Estimates for ideal, clean interfaces

La(001) on top of BaO(001) (rock salt structure) was studied in ML-r²SCAN+rVV10 (remark: this method failed a lab check: a work of adhesion's change between two substrates), where its work of separation equals 0.99 J/m². Within ML-r²SCAN+rVV10, cubic Mg2Ge(110) covered by hexagonal V2AlC(10-10) (remark: this method failed a lab check: work of separation) is found to have a work of separation of 1.55 J/m².